SrTiO3/BiLuO3 heterostructure on a (001) Sr0.5Pb0.5TiO3 substrate
functional: an ML model of a dielectric-dependent hybrid + SOC
remark: this method failed a lab check
hole barrier from the first layer into the second: -0.91 eV

NaSbO3/SrHf0.5Ti0.5O3 heterostructure on a (001) SrTi0.5Ge0.5O3 substrate
functional: an ML model of a dielectric-dependent hybrid + SOC
remark: this method failed a lab check
hole barrier from the first layer into the second: -0.76 eV

β-Al1.25In0.25Ga0.5O3/β-Al0.5Ga1.5O3 on β-Al1.25In0.5Ga0.25O3(−201)
functional: an ML model of a dielectric-dependent hybrid + SOC
remark: this method failed a lab check
hole barrier from the first layer into the second: -0.13 eV

β-Ga2O3/β-(In0.25Ga0.75)2O3 heterostructure on a (001) β-Al0.25Ga1.75O3 substrate
functional: an ML model of a dielectric-dependent hybrid + SOC
remark: this method failed a lab check
hole barrier from the first layer into the second: -0.15 eV

La0.5Y0.5Al0.5In0.5O3/LaScO3 heterostructure on a (001) PbSnO3 substrate
functional: an ML model of a dielectric-dependent hybrid + SOC
remark: this method failed a lab check
hole barrier from the first layer into the second: -0.12 eV

SrZrO3/PbZr0.5Ti0.5O3 heterostructure on a (001) Ba0.5Ca0.5TiO3 substrate
functional: an ML model of a dielectric-dependent hybrid + SOC
remark: this method failed a lab check
hole barrier from the first layer into the second: -1.45 eV

Ca0.5Pb0.5SnO3/SrSnO3 heterostructure on a (001) KTaO3 substrate
functional: an ML model of a dielectric-dependent hybrid + SOC
remark: this method failed a lab check
hole barrier from the first layer into the second: 1.46 eV

β-AlGaO3/β-Ga2O3 heterostructure on a (001) β-Al0.5In0.5GaO3 substrate
functional: an ML model of a dielectric-dependent hybrid + SOC
remark: this method failed a lab check
hole barrier from the first layer into the second: -0.09 eV

Sr0.5Pb0.5TiO3/SrZr0.25Sn0.75O3 on Ba0.5Pb0.5Hf0.5Ti0.5O3(001)
functional: an ML model of a dielectric-dependent hybrid + SOC
remark: this method failed a lab check
hole barrier from the first layer into the second: 1.55 eV

LaSc0.75In0.25O3/K0.5Ag0.5TaO3 on La0.5Y0.5Ga0.25Sc0.75O3(001)
functional: an ML model of a dielectric-dependent hybrid + SOC
remark: this method failed a lab check
hole barrier from the first layer into the second: -0.21 eV

AgTaO3/Ba0.5Pb0.5TiO3 heterostructure on a (001) K0.5Na0.5NbO3 substrate
functional: an ML model of a dielectric-dependent hybrid + SOC
remark: this method failed a lab check
hole barrier from the first layer into the second: -0.39 eV

Ba0.5Pb0.5Hf0.25Ti0.75O3/K0.5Ag0.5Ta0.25Nb0.75O3 heterostructure on a (001) LSAT substrate
functional: an ML model of a dielectric-dependent hybrid + SOC
remark: this method failed a lab check
hole barrier from the first layer into the second: 0.46 eV